Estimated by a model fitted to DFT

Calculations on the Ag_Si-V_Si complex in silicon with surrogate HSE06 yield a binding energy of the neutral pair of 3.02 eV.

Calculations on the +1 state of mobile interstitial Ta in rhombohedral LaAlO3 with ML-estimated HSE06 yield an energy barrier for diffusion (excluding formation) of 2.25 eV.

With ML-estimated HSE06, we obtain for Cl substituting for C next to Cl substituting for Si in 4H-SiC an association energy for Cl_C(+2) + Cl_Si(+1) → Cl_C–Cl_Si(+3) of 1.76 eV.

With ML-estimated HSE06, we obtain for the 1NN complex of Sc occupying one Ga site with Lu at a site normally held by In in CuAu-I ordered InGaAs2 (an ordered alloy) a binding energy, neutral complex from neutral partners of -0.02 eV.

Calculations on a nearest-neighbor pair of substitutional zinc on the zirconium sublattice and tantalum at a zirconium site in HfZrO4 (space group Pc) (an ordered alloy) with ML-predicted HSE06 yield a binding energy (positive if they attract) (Ta_Zr(0) + Zn_Zr(-2) → Ta_Zr–Zn_Zr(-2)) of 0.15 eV.

Calculations on a nearest-neighbor pair of germanium replacing a silicon atom and an arsenic atom occupying an oxygen site in quartz (SiO2) (space group P3221) with estimated HSE06 (remark: shallow levels aren't counted) yield a thermodynamic charge transition level (+2/+1) from the valence band of 1.42 eV.

Calculations on one Hf atom in place of a host In atom next to Ag substituting for In in crystalline InGaZnO4, with Ga and Zn ordered in rows with estimated HSE06 yield a pair binding energy at total charge 0 of 0.58 eV.

With ML-estimated HSE06, we obtain for Cu on Zr's site next to interstitial F in monoclinic ZrO2 (remark: shallow levels aren't counted) a -2/-3 level below the conduction band minimum of 2.54 eV.

With ML-predicted HSE06, we obtain for a complex of Ti replacing a W atom and interstitial C in bulk 2H-WS2 a reaction energy gain for Ti_W(-2) + C_i(+1) → Ti_W–C_i(-1) of 1.67 eV.

With estimated HSE06, we obtain for the 1NN complex of Hf substituting for Ga with Na substituting for Ga in zinc-blende GaAs a pair binding energy (Hf_Ga(+1) + Na_Ga(-2) → Hf_Ga–Na_Ga(-1)) of 0.62 eV.

With ML-HSE06, we obtain for the C_As-O_As complex in cubic BAs (space group F-43m) (remark: shallow levels aren't counted) a distance of the -1/-2 level below the conduction band of 0.06 eV.

With estimated HSE06, we obtain for Ta in place of one Hf atom paired with a Mn_i interstitial in monoclinic HfO2 (remark: shallow levels aren't counted) a transition level below conduction band (+4/+3) of 3.87 eV.

Calculations on the +1 state of Sc on interstitial sites in YF3 (space group Pnma) (orthorhombic) with surrogate r2SCAN yield an activation energy for migration of 1.24 eV.

Calculations on a complex of a C vacancy and an extra, interstitial F atom in diamond with surrogate HSE06 yield a binding energy of the neutral pair of 5.77 eV.

Calculations on Ca at a Ge site next to a N atom occupying an O site in alpha-quartz GeO2 with ML-predicted HSE06 yield a binding energy (positive if they attract) (Fermi level at mid-gap) of 1.39 eV.

With ML-estimated r2SCAN, we obtain for I(i) in the +1 charge state in La2O3 (hexagonal) a migration barrier of 0.94 eV.

With surrogate r2SCAN, we obtain for the +3 state of diffusing Ru interstitials in cubic BN a migration barrier of 2.6 eV.

With surrogate HSE06, we obtain for interstitial Ni, q = +2 in Cu2O (space group Pn-3m) (cuprite) a migration barrier of 0.77 eV.

Calculations on K on Al's site next to Mg on Al's site in wurtzite AlN (space group P63mc) with ML-HSE06 yield a binding energy of the complex formed via K_Al(-2) + Mg_Al(-1) → K_Al–Mg_Al(-3) of -0.97 eV.

With surrogate HSE06, we obtain for a single Zn atom replacing Ti directly beside Si occupying one Ti site in anatase TiO2 a binding energy of the neutral pair of 0.51 eV.

Calculations on a nearest-neighbor pair of a Si vacancy and As substituting for N in orthorhombic Si2N2O with surrogate HSE06 yield a Fermi-level-dependent binding energy at the valence band's top of 5.73 eV.

With ML-estimated HSE06, we obtain for an extra, interstitial Ni atom beside a vacancy on the O site in beta-Ga2O3 (space group C2/m) (remark: shallow levels aren't counted) a E_C − ε(+3/+2) of 2.48 eV.

Calculations on a complex of S on the Ge site and interstitial Fe in germanium with ML-HSE06 yield a binding energy, neutral complex from neutral partners of 0.87 eV.

With surrogate HSE06, we obtain for substitutional Sn on the Al site and Hf on the Al sublattice on neighbouring sites in θ-Al2O3 a binding energy (positive if they attract) (between neutral defects) of 1.77 eV.

Calculations on Mg at a site normally held by Si immediately neighbouring Bi at a site normally held by Ge in zinc-blende SiGe (space group F-43m) (an ordered alloy) with surrogate HSE06 yield a binding energy (positive if they attract) (Fermi level at the valence band's top) of 0.58 eV.

Calculations on the Ca_Y-Sr_Y complex in cubic Y2O3 (space group Ia-3) with estimated HSE06 yield a fixed-charge binding energy for Ca_Y(0) + Sr_Y(-1) → Ca_Y–Sr_Y(-1) of 0.24 eV.

Calculations on the B_Mg-Be_Mg pair in MgO (space group Fm-3m) with estimated HSE06 yield a binding energy for B_Mg(-1) + Be_Mg(-1) → B_Mg–Be_Mg(-2) of 1.98 eV.

Calculations on interstitial Be atoms [+2] in zinc-blende ZnSe with surrogate r2SCAN yield an energy barrier for diffusion (excluding formation) of 0.6 eV.

Calculations on the Ba_Sn-Ca_Sn complex in rutile SnO2 with ML-estimated HSE06 (remark: shallow levels aren't counted) yield a transition level for +1/0 relative to the VBM of 0.36 eV.

Calculations on interstitial Ta atoms [+5] in zinc-blende ZnTe with ML-HSE06 yield a hopping barrier for long-range diffusion of 1.97 eV.

Calculations on carbon substituting for indium paired with an extra, interstitial sodium atom in bixbyite In2O3 (space group Ia-3) with ML-estimated HSE06 yield a binding energy (Fermi level at the host's own trapped hole's level) of 0.15 eV.

Calculations on the nearest-neighbour pair of an interstitial Co atom and substitutional As on the F site in CaF2 (space group Fm-3m) with ML-HSE06 yield a binding energy for As_F(+4) + Co_i(+3) → As_F–Co_i(+7) of -2.65 eV.